Surrogate-model predictions

cubic TiRu(111) on a cubic FeRh(110) substrate by estimated r2SCAN+rVV10 -> work of separation 4.06 J/m²
R-3c LaCuO3(11-20) on Fddd Sc2S3(001) by estimated r2SCAN+rVV10 (remark: this method failed a lab check: work of separation) -> work of separation 1.63 J/m²
fcc Cu(111) on a rhombohedral KHoS2(0001) substrate by estimated r2SCAN+rVV10 (remark: this method failed a lab check: work of separation) -> work of separation 0.34 J/m²
cubic KMgF3(100) on a trigonal BaSb2O6(10-12) substrate by estimated r2SCAN+rVV10 -> work of separation 0.88 J/m²
Pm-3m ZrRu(110) on Pnma Co2Si(100) by estimated r2SCAN+rVV10 -> work of separation 4.45 J/m²
hexagonal BaAgSb(0001) on a trigonal CaMg2Bi2(0001) substrate by estimated r2SCAN+rVV10 -> work of separation 0.88 J/m²
tetragonal Ni2B(101) on a trigonal CdAs2O6(10-11) substrate by estimated r2SCAN+rVV10 (remark: this method failed a lab check: work of separation) -> work of separation 1.7 J/m²
Pm-3m Ca3PN(110) on F-43m SiGe(110) by estimated r2SCAN+rVV10 -> work of separation 1.34 J/m²
Cmcm CrB(111) on P6/mmm YB2(10-11) by estimated r2SCAN+rVV10 -> work of separation 3.23 J/m²
hexagonal VB2(10-12) on a cubic InAs(100) substrate by estimated r2SCAN+rVV10 (remark: this method failed a lab check: work of separation) -> work of separation 2.63 J/m²
fcc Ni(111) on a tetragonal YSi2(001) substrate by estimated r2SCAN+rVV10 -> work of separation 3.56 J/m²
Pnma PtSi(011) on P42/mnm TaO2(110) by estimated r2SCAN+rVV10 -> work of separation 1.62 J/m²
tetragonal WSi2(001) on a tetragonal Ti4O5(001) substrate by estimated r2SCAN+rVV10 -> work of separation 2.41 J/m²
tetragonal Ti2N(210) on a cubic TiC(100) substrate by estimated r2SCAN+rVV10 -> work of separation 3.52 J/m²
cubic Mo3Si(100) on a cubic Cs2TeCl6(100) substrate by estimated r2SCAN+rVV10 (remark: this method failed a lab check: work of separation) -> work of separation 0.46 J/m²
tetragonal ZrS(001) on a tetragonal HfO2(001) substrate by estimated r2SCAN+rVV10 (remark: this method failed a lab check: work of separation) -> work of separation 1.82 J/m²
Pm-3m BaMoO3(100) on R-3m RbLuO2(0001) by estimated r2SCAN+rVV10 (remark: this method failed a lab check: work of separation) -> work of separation 0.42 J/m²
monoclinic SrAl4O7(001) on a hexagonal LiO(10-12) substrate by estimated r2SCAN+rVV10 -> work of separation 1.15 J/m²
P2/c ScTaO4(110) on F-43m BN(110) by estimated r2SCAN+rVV10 -> work of separation 1.75 J/m²
fluorite-type NiSi2(110) on a rhombohedral Ni3C(10-14) substrate by estimated r2SCAN+rVV10 -> work of separation 3.81 J/m²
hexagonal WC(11-20) on a trigonal Ni2In3(10-10) substrate by estimated r2SCAN+rVV10 -> work of separation 3.4 J/m²
cubic HoTe(100) on a kesterite Cu2ZnGeTe4(100) substrate by estimated r2SCAN+rVV10 (remark: this method failed a lab check: work of separation) -> work of separation 0.84 J/m²
TaN-ended ε-TaN-structured TaN(0001) with an Al(111) overlayer by estimated r2SCAN+rVV10 (remark: this method has passed no lab check, and failed one on pairs that react) -> work of separation 2.25 J/m²
Cmcm ZrGe2(010) on I4/mcm Ir3Si(001) by estimated r2SCAN+rVV10 -> work of separation 5.21 J/m²
hexagonal YB2(10-10) on a cubic FeCo(110) substrate by estimated r2SCAN+rVV10 -> work of separation 5.06 J/m²
cubic CoSi2(111) on a rock-salt HgPo(100) substrate by estimated r2SCAN+rVV10 -> work of separation 1.3 J/m²
HfC(110) with an Ag(111) overlayer by estimated r2SCAN+rVV10 (remark: this method has passed no lab check, and failed one on pairs that react) -> work of separation 2.66 J/m²
Hf(0001) on V2O5(001) (shcherbinaite structure) by estimated r2SCAN+rVV10 (remark: this method failed a lab check: a work of adhesion's change between two substrates) -> work of separation 4.64 J/m²
Si-ended Mo3Si(110) with a Cu(001) overlayer by estimated r2SCAN+rVV10 (remark: this method has passed no lab check, and failed one on pairs that react) -> work of separation 3.42 J/m²
Pt(111) on ThO2(111) (fluorite structure) by estimated r2SCAN+rVV10 (remark: this method failed a lab check: a work of adhesion's change between two substrates) -> work of separation 1.26 J/m²
P4/nmm HfSiS(001) on Pnma Ca2Ge(001) by estimated r2SCAN+rVV10 (remark: this method failed a lab check: work of separation) -> work of separation 0.76 J/m²
cubic TiPtGe(100) on a tetragonal AlGaAs2(001) [zincblende (100)] substrate by estimated r2SCAN+rVV10 -> work of separation 2.1 J/m²